Properties predicted by machine learning for real and hypothetical materials

[ML-DFT-HSE06] trigonal RbK2Gd(AsO4)2 (space group P-3m1, trigonal), calcium incorporated on the rubidium sublattice (remark: further charges may be stable): ε(0/-) − E_v = 4.52 eV
[ML-DFT-r2SCAN] Ta3Tl3Cu6Se8S4 (space group P-42m): high-frequency dielectric constant ε_∞ (r2SCAN) = 6.24
[ML-HSE06 + SOC] junction between Zn0.3125Hg0.6875Te and Ga0.5In0.5Sb grown on In0.25Al0.75Sb(001) (remark: this method failed a lab check): conduction band offset E_c(In0.5Ga0.5Sb) − E_c(Hg0.6875Zn0.3125Te) = 0.27 eV
[ML-DFT-r2SCAN] Ir12Co6Ga (space group Im-3), (110) surface: surface formation energy = 2.51 J/m^2